Rough figures, taken from calculations and perturbed at random

hafnium oxide (No. 29), carbon–yttrium defect pair (C_O–Y_Hf)
functional: approximate HSE06
binding energy (C_O⁺¹ + Y_Hf⁻¹ -> (C_O-Y_Hf)⁰, > 0 is attractive): 0.58 eV

4H-SiC (P63mc), P on C's site next to P on Si's site
functional: approximate HSE06
binding energy (P_C⁺¹ + P_Si⁺¹ -> (P_C-P_Si)⁺², > 0 is attractive): -0.32 eV

HZO (No. 7), gallium–lanthanum defect pair (Ga_Hf–La_Zr), ordered arrangement of the alloy atoms
functional: approximate HSE06
remark: the host may rearrange around Ga_Hf–La_Zr(0)
binding energy (neutral pair from neutral constituents, > 0 is attractive): 1.52 eV

monoclinic gallium oxide, germanium–nitrogen defect pair (Ge_Ga–N_O)
functional: approximate HSE06
remark: the host may rearrange around Ge_Ga–N_O(+3)
binding energy (Ge_Ga⁺¹ + N_O⁺² -> (Ge_Ga-N_O)⁺³, > 0 is attractive): -1.03 eV

silicon, arsenic–nickel defect pair (As_Si–Niᵢ)
functional: approximate HSE06
remark: As_Si–Ni_i(0) is lower with its parts further apart
binding energy (neutral pair from neutral constituents, > 0 is attractive): 0.21 eV

corundum (alumina), germanium–vacancy defect pair (Ge_Al–Vac_O)
functional: approximate HSE06
remark: Ge_Al–v_O can rearrange into a lower defect
binding energy (Ge_Al⁺¹ + Vac_O⁺² -> (Ge_Al-Vac_O)⁺³, > 0 is attractive): -0.61 eV

cubic indium oxide, aluminum–hydrogen defect pair (Al_In–Hᵢ)
functional: approximate HSE06
binding energy (Al_In⁰ + Hᵢ⁺¹ -> (Al_In-Hᵢ)⁺¹, > 0 is attractive): 0.34 eV

carbon (No. 227), aluminum–boron defect pair (Al_C–B_C)
functional: approximate HSE06
binding energy (Fermi energy at mid-gap, > 0 is attractive): -2.17 eV

gallium nitride, iron–zinc defect pair (Fe_Ga–Zn_Ga)
functional: approximate HSE06
binding energy (Fermi energy at mid-gap, > 0 is attractive): -0.26 eV

alpha-quartz silica, sulfur–potassium defect pair (S_O–Kᵢ)
functional: approximate HSE06
remark: the host may rearrange around S_O–K_i(-1); the host may rearrange around K_i(-1)
binding energy (S_O⁰ + Kᵢ⁻¹ -> (S_O-Kᵢ)⁻¹, > 0 is attractive): 0.85 eV

aluminum nitride, silicon–vacancy defect pair (Si_Al–Vac_Al)
functional: approximate HSE06
remark: v_Al can rearrange into a lower defect
binding energy (Si_Al⁺¹ + Vac_Al⁻² -> (Si_Al-Vac_Al)⁻¹, > 0 is attractive): 1.2 eV